BaF5Lu (space group C2/c) | ML-DFT-r2SCAN | hole mass (along c) 7.2 m_e